Surrogate-model predictions

{"compound": "Ag(001) coating on Mo-terminated Mo3Si(110)", "method": "ML-r2SCAN+rVV10", "remark": "this method has passed no lab check, and failed one on pairs that react", "work of separation W_sep [J/m^2]": 2.63}
{"compound": "I-42d AgGaS2(101) covered by I-42d MgGeP2(101)", "method": "ML-r2SCAN+rVV10", "work of separation W_sep [J/m^2]": 1.13}